amorphous Ge30Si4Se49S17 by an ML model of a learned potential → density 3.57 g/cm^3
a-Si-La-Sr-O (cation ratio Si:La:Sr = 65:24:11) by an ML model of a learned potential → density 3.58 g/cm^3
amorphous Si69Pr17Mg8Sc6 oxide by an ML model of a learned potential → density 3.09 g/cm^3
amorphous germanium-antimony-tellurium-selenium (8 at.% Ge, 27 at.% Sb, 18 at.% Te and 47 at.% Se) by an ML model of a learned potential → density 5.07 g/cm^3
a-Mg$_{17.5}$Ta$_{13.8}$La$_{9.4}$O$_{45.7}$N$_{13.6}$ by an ML model of a learned potential → density 6.04 g/cm^3
amorphous Ru81Mg14Y5 oxynitride with 39% N by an ML model of a learned potential → density 4.71 g/cm^3
a-Sr$_{14.5}$Si$_{13.7}$Al$_{12.1}$Ti$_{1.2}$O$_{50.3}$N$_{8.2}$ by an ML model of a learned potential → density 3.42 g/cm^3
amorphous Si15Ge11Se74 by an ML model of a learned potential → density 3.50 g/cm^3
amorphous silicon-antimony-selenium (14 at.% Si, 41 at.% Sb and 45 at.% Se) by an ML model of a learned potential → density 4.66 g/cm^3
amorphous Al42Si34La24 oxynitride with 8% N by an ML model of a learned potential → density 3.73 g/cm^3
amorphous Se72Ta18Y10 oxynitride with 12% N by an ML model of a learned potential → density 4.55 g/cm^3
amorphous germanium-arsenic-selenium (41 at.% Ge, 10 at.% As and 49 at.% Se) by an ML model of a learned potential → density 4.56 g/cm^3
a-Si-Al-Y-O (cation ratio Si:Al:Y = 55:37:8) by an ML model of a learned potential → density 2.62 g/cm^3
a-Si-Sc-Ca-Al-O (cation ratio Si:Sc:Ca:Al = 46:23:21:10) by an ML model of a learned potential → density 2.92 g/cm^3
a-GeSe$_3$S by an ML model of a learned potential → density 3.55 g/cm^3
amorphous Ti72Si28 oxynitride with 35% N by an ML model of a learned potential → density 3.97 g/cm^3
a-Si$_{19.4}$La$_{15.5}$Sc$_{3.9}$O$_{47.7}$N$_{13.5}$ by an ML model of a learned potential → density 4.50 g/cm^3
a-Si$_{25.5}$Sc$_{10.4}$O$_{58.9}$N$_{5.1}$ by an ML model of a learned potential → density 2.65 g/cm^3
amorphous gallium-silicon-selenium-sulfur (9 at.% Ga, 16 at.% Si, 65 at.% Se and 10 at.% S) by an ML model of a learned potential → density 3.51 g/cm^3
amorphous aluminum-gallium-germanium-selenium (6 at.% Al, 4 at.% Ga, 19 at.% Ge and 71 at.% Se) by an ML model of a learned potential → density 3.97 g/cm^3
amorphous gallium-silicon-tellurium (16 at.% Ga, 6 at.% Si and 78 at.% Te) by an ML model of a learned potential → density 5.26 g/cm^3
a-Si$_{26}$Nb$_{9.6}$O$_{41.2}$N$_{23.2}$ by an ML model of a learned potential → density 3.31 g/cm^3
a-La-Si-Mg-Ti-O (cation ratio La:Si:Mg:Ti = 64:19:13:4) by an ML model of a learned potential → density 5.28 g/cm^3
amorphous germanium-silicon-arsenic-tellurium (9 at.% Ge, 8 at.% Si, 18 at.% As and 65 at.% Te) by an ML model of a learned potential → density 5.09 g/cm^3
amorphous germanium-antimony-selenium (21 at.% Ge, 38 at.% Sb and 41 at.% Se) by an ML model of a learned potential → density 5.22 g/cm^3
amorphous germanium-sulfur (13 at.% Ge and 87 at.% S) by an ML model of a learned potential → density 2.15 g/cm^3
amorphous germanium-arsenic-tellurium (45 at.% Ge, 21 at.% As and 34 at.% Te) by an ML model of a learned potential → density 5.20 g/cm^3
amorphous Ta56Mg20Si16Ti8 oxide by an ML model of a learned potential → density 5.54 g/cm^3
amorphous Mg65Si35 oxynitride with 16% N by an ML model of a learned potential → density 2.82 g/cm^3
a-Si-Ta-Sc-O (cation ratio Si:Ta:Sc = 45:29:26) by an ML model of a learned potential → density 4.18 g/cm^3
a-Mg-Si-Ta-O (cation ratio Mg:Si:Ta = 52:38:10) by an ML model of a learned potential → density 3.44 g/cm^3
a-Si$_{17.9}$Sc$_{9.7}$La$_{7.4}$Al$_{3.9}$O$_{48.9}$N$_{12.2}$ by an ML model of a learned potential → density 3.80 g/cm^3